Surrogate-model predictions

estimated DFT-HSE06 predicts that the Zn_Ga–Ta_Zn pair in ZnGaInO4 (No. 10) (an ordered alloy) has a binding energy (positive = bound) for Ta_Zn⁺² + Zn_Ga⁻¹ -> (Ta_Zn–Zn_Ga)⁺¹ of 0.79 eV.
ML-DFT-HSE06 gives the Li_i–Ta_Hf pair in monoclinic HfO2 (No. 14) (remark: shallow levels aren't counted) a transition level ε(-1/0) measured from the VBM of 5.58 eV.
surrogate DFT-HSE06 predicts that the Ta_Zr–O_Zr pair in m-ZrO2 has a binding energy (positive = bound) for neutral defects of 1.8 eV.
estimated DFT-HSE06 predicts that the Sb_In–Al_In pair in bixbyite In2O3 has a binding energy (positive = bound) for Al_In⁰ + Sb_In⁺² -> (Al_In–Sb_In)⁺² of 0.07 eV.
surrogate DFT-HSE06 predicts that the Co_i–Cd_W pair in tungstenite (WS2) (No. 194) (remark: shallow levels aren't counted) has a transition level ε(-2/-1) measured from the VBM of 0.83 eV.
ML-DFT-HSE06 predicts that diffusion of interstitial titanium in InP (singly positive) has a migration barrier of 1.36 eV.
ML-estimated DFT-r2SCAN predicts that diffusion of the Se_O-V_O complex in Y2O3 (No. 206) (bixbyite, doubly positive) has a migration barrier of 2.14 eV.
ML-DFT-HSE06 gives In on Zr's site next to La on Hf's site in HfZrO4 (Pc) (an ordered alloy) a binding energy (positive = bound) for In_Zr⁻¹ + La_Hf⁻¹ -> (In_Zr–La_Hf)⁻² of -0.09 eV.
surrogate DFT-HSE06 predicts that the Na_Hf–Al_Si pair in zircon-type HfSiO4 has a binding energy (positive = bound) for Al_Si⁻¹ + Na_Hf⁻¹ -> (Al_Si–Na_Hf)⁻² of 0 eV.
ML-DFT-HSE06 gives the Li_Ti–C_Sr pair in antiferrodistortive TiSrO3 a binding energy (positive = bound) for neutral defects of 3.93 eV.
ML-DFT-HSE06 predicts that the In_C–C_Si pair in 4H-SiC (remark: shallow levels aren't counted) has a transition level ε(+1/+2) measured from the VBM of 0.45 eV.
surrogate DFT-HSE06 gives Hf on Sc's site next to Mg on Sc's site in cubic Sc2O3 (Ia-3) a binding energy (positive = bound) for Hf_Sc⁺¹ + Mg_Sc⁻¹ -> (Hf_Sc–Mg_Sc)⁰ of 0.33 eV.
ML-estimated DFT-HSE06 predicts that the Pd_Ge–Cl_Ge pair in Ge has a binding energy (positive = bound) for neutral defects of 1.97 eV.
surrogate DFT-HSE06 gives the Na_i–C_i pair in zinc-blende BAs a binding energy (positive = bound) for C_i⁰ + Na_i⁺¹ -> (C_i–Na_i)⁺¹ of 0.6 eV.
ML-DFT-HSE06 predicts that the Cu_i–S_N pair in GaN (remark: shallow levels aren't counted) has a transition level ε(0/+2) measured from the VBM of 2.57 eV.
estimated DFT-HSE06 gives boron replacing zinc adjacent to nitrogen replacing oxygen in ZnO a binding energy (positive = bound) for B_Zn⁺¹ + N_O⁺³ -> (B_Zn–N_O)⁺⁴ of 0.2 eV.
ML-DFT-HSE06 gives diffusion of interstitial gold in YOF (No. 166) (rhombohedral, singly negative) a migration barrier of 1.42 eV.
estimated DFT-HSE06 predicts that interstitial F next to interstitial Fe in alpha-quartz SiO2 (P3221) (remark: shallow levels aren't counted) has a transition level ε(-1/0) measured from the VBM of 5.52 eV.
ML-predicted DFT-HSE06 predicts that Fe on Al's site next to W on La's site in rhombohedral LaAlO3 (R-3c) has a binding energy (positive = bound) for Fe_Al⁰ + W_La⁺² -> (Fe_Al–W_La)⁺² of 0.27 eV.
surrogate DFT-HSE06 gives the V_N–V_N pair in Si2N2O (No. 36) (remark: shallow levels aren't counted) a transition level ε(-2/-1) measured from the VBM of 4.52 eV.
ML-DFT-HSE06 gives the V_Zn–Re_Zn pair in ZnTe (remark: shallow levels aren't counted) a transition level ε(0/+1) measured down from the CBM of 2.17 eV.
ML-DFT-HSE06 gives the H_i–Na_B pair in h-BN (No. 194) a binding energy (positive = bound) for Fermi energy at mid-gap of 4.93 eV.
ML-predicted DFT-HSE06 gives Sn on Ga's site next to interstitial C in beta-Ga2O3 (C2/m) (remark: shallow levels aren't counted) a transition level ε(+2/+3) measured from the VBM of 2.06 eV.
ML-estimated DFT-r2SCAN gives diffusion of interstitial antimony in GeO2 (No. 136) (rutile, net charge +5) a migration barrier of 1.98 eV.
estimated DFT-HSE06 predicts that the Te_As–Ge_Al pair in AlAs has a binding energy (positive = bound) for Ge_Al⁺¹ + Te_As⁺¹ -> (Ge_Al–Te_As)⁺² of -0.49 eV.
ML-predicted DFT-HSE06 predicts that a defect pair of vanadium in an interstitial position and hydrogen in an interstitial position in α-Al2O3 (No. 167) has a binding energy (positive = bound) for H_i⁰ + vanadium_i⁺¹ -> (H_i–vanadium_i)⁺¹ of 1.89 eV.
ML-estimated DFT-HSE06 predicts that the Te_N–Be_Al pair in AlN has a binding energy (positive = bound) for Be_Al⁰ + Te_N⁺¹ -> (Be_Al–Te_N)⁺¹ of 2.16 eV.
estimated DFT-r2SCAN predicts that diffusion of interstitial aluminum in TaLiO3 (No. 161) (rhombohedral, singly positive) has a migration barrier of 1.46 eV.
ML-DFT-HSE06 gives the S_F–Mn_Ca pair in α-CaF2 a binding energy (positive = bound) for Mn_Ca⁰ + S_F⁻¹ -> (Mn_Ca–S_F)⁻¹ of 1.17 eV.
ML-DFT-HSE06 gives the K_i–Nb_Cu pair in cuprite (Cu2O) a binding energy (positive = bound) for Fermi energy at the conduction band edge of 0.14 eV.
surrogate DFT-HSE06 predicts that Fe on Mo's site next to Ga on S's site in 2H-MoS2 (P63/mmc) has a binding energy (positive = bound) for Fe_Mo⁰ + Ga_S⁺¹ -> (Fe_Mo–Ga_S)⁺¹ of 0.36 eV.
surrogate DFT-HSE06 predicts that the Re_Ge–B_Ge pair in zinc-blende SiGe (an ordered alloy) has a binding energy (positive = bound) for neutral defects of 1.2 eV.